Neural-network predictions

Mg2SeTe (P-4m2), (100) surface by ML-r2SCAN+rVV10 → γ_surf 0.51 J/m²